crystal	symmetry	case	theory	remark	result
Ag2Ga2Te3Se	C2	Fe on Ga's site	ML-HSE	further charges may be stable	(0/−) defect level above the top of the valence band 0.30 eV
Si<sub>3</sub>Tc<sub>2</sub>Pt<sub>3</sub>Pb<sub>2</sub>O<sub>18</sub>	Pnc2	-	ML-r²SCAN	-	ion-clamped dielectric constant (r²SCAN) 6.83
a-Ta<sub>2</sub>O<sub>5</sub>-WO<sub>3</sub>-SiO<sub>2</sub>-Ga<sub>2</sub>O<sub>3</sub> (33.3 mol% Ta<sub>2</sub>O<sub>5</sub>, 18.4 mol% SiO<sub>2</sub> and 8.5 mol% Ga<sub>2</sub>O<sub>3</sub>, balance WO<sub>3</sub>)	-	-	ML-r²SCAN	a learned potential made the glass	ε(0) 11.6
amorphous Te80Ti20 oxide	-	-	ML-r²SCAN	a learned potential made the glass	ΔE<sub>f</sub> -1.68 eV/atom
amorphous Fe49B44Si7 oxide	-	-	ML-r2SCAN+rVV10	a learned potential made the glass	E-modulus 64 GPa
IrSi(010) (MnP type) with a TiAl(101) overlayer	-	-	ML-r2SCAN+rVV10	this method failed a lab check	W<sub>sep</sub> 4.04 J/m²
Ni<sub>2</sub>BiTe<sub>2</sub>	P6<sub>3</sub>/mmc	-	ML-HSE	-	predicted band gap E<sub>g</sub> 0.00 eV
1L-SnO contacted by Sc(10-10)	-	-	ML-r2SCAN+rVV10	-	unrelaxed work of separation W<sub>sep</sub> 2.31 J/m²
Hg0.6875Cd0.3125S/InAs on GaSb(001)	-	-	ML-HSE06 + SOC	this method failed a lab check	barrier height for electrons going from Hg<sub>0.6875</sub>Cd<sub>0.3125</sub>S to InAs 0.22 eV
Cd-doped Au at 450 K	-	-	ML-r²SCAN	-	free energy of solute segregation to grain boundaries -0.24 eV
HgMgSi<sub>2</sub>As<sub>4</sub>	I-4	Pd at an interstitial site	an ML model of the study of a defect (r2SCAN, against HSE06's band edges)	further charges may be stable	defect formation energy E<sub>f</sub> (E<sub>F</sub> at midgap, most favorable chemical potentials) 1.61 eV
PbF<sub>2</sub>(111) (fluorite type) with a Sc(0001) overlayer	-	-	ML-r2SCAN+rVV10 with HSE06 band edges	-	electron barrier height 1.79 eV